# Neural-network predictions for materials that may not exist

Task: estimate the ML-r²SCAN result for Mg2OsPd3 in P6_3/mmc.
Answer: bulk modulus K 144 GPa

Task: estimate the ML-PBEsol result for Fe3GaSb in P-6m2.
Answer: bulk modulus K 124 GPa

Q: What does ML-r2SCAN+U give for inverse spinel FeGa2O4 in Imma?
A: The bulk modulus K is 200 GPa.

Q: What does ML-r2SCAN+U give for K6Ce3Zn3SiNi4O18 in Cc?
A: The bulk modulus K is 89 GPa.

Task: estimate the ML-r²SCAN result for Ti3CoGa5 in P-62m.
Answer: bulk modulus K 134 GPa

Task: estimate the ML-r²SCAN result for Ba2Y4Nb9Si12 in R3.
Answer: bulk modulus K 114 GPa

Task: estimate the ML-r²SCAN result for Cs2SrLi5P3 in P-6m2.
Answer: bulk modulus K 27 GPa

Q: What does ML-r²SCAN give for CaTa2Ru3 in P-3m1?
A: The bulk modulus K is 184 GPa.

Q: What does ML-r²SCAN give for Mg2TiB6 in P6/mmm?
A: The bulk modulus K is 183 GPa.

Q: What does ML-r²SCAN give for Sc4MgIn5 in P4/mmm?
A: The bulk modulus K is 66 GPa.

Task: estimate the ML-PBEsol result for Li2MgGa in F-43m.
Answer: bulk modulus K 38 GPa

Q: What does ML-r²SCAN give for Hf2GeN4 in Fd-3m?
A: The bulk modulus K is 226 GPa.